Estimates, from a fitted model

# ML-estimated highest zone-center phonon frequency [cm⁻¹]; ML-estimated Debye temperature [kelvin]; ML-estimated formation enthalpy [eV/atom]; ML-estimated thermal conductivity [W/(m K)]; ML-estimated melting point [K]
Zr<sub>2</sub>SnB, 532, 356, -0.78, 27.7, 1978
CaTeSe<sub>4</sub>, 245, 185, -0.71, 0.94, 870
Ta<sub>2</sub>PdC<sub>2</sub>, 763, 386, -0.56, 17.2, 2427
LaMgO<sub>3</sub>, 656, 489, -3.31, 6.9, 2249
CaIr<sub>0.2</sub>Pt<sub>0.8</sub>O<sub>3</sub>, 669, 377, -1.81, 5.1, 1666
Ti<sub>2</sub>Cl<sub>3</sub>O<sub>2</sub>, 739, 272, -2.52, 2.73, 1036
Na4Si2Se0.1Te4.9, 422, 170, -0.74, 0.74, 874
Cu<sub>2</sub>PbO<sub>4</sub>, 632, 305, -0.84, 2.83, 1220